{"formula": "InxGa1−xAs (x = 0.875)/InxGa1−xAs (x = 0.375) interface, pseudomorphic on InP(110)", "xc": "ML-HSE06 + spin-orbit coupling", "remark": "this method failed a lab check", "band offset CBM(In0.375Ga0.625As) − CBM(In0.875Ga0.125As) [eV]": 0.05}
{"formula": "HgxCd1−xS (x = 0.5)/Al0.5Ga0.5As0.375Sb0.625 interface, pseudomorphic on InP(001)", "xc": "ML-HSE06 + spin-orbit coupling", "remark": "this method failed a lab check", "band offset CBM(Al0.5Ga0.5As0.375Sb0.625) − CBM(Hg0.5Cd0.5S) [eV]": 1.39}